| Formula | Functional | Remark | Result |
|---|---|---|---|
| amorphous Hf72Ti12Zr10Al6 oxide | ML-r2SCAN+rVV10 | a learned potential made the glass | formation energy -3.7 eV/atom |
| Cu(110)/SnO2(110) | ML-r2SCAN+rVV10 | this method failed a lab check | W_sep 1.7 J/m^2 |